{"compound": "amorphous Fe66Nb27P7", "method": "ML-r²SCAN", "remark": "a learned potential made the glass", "density (d) [g/cc]": 7.9}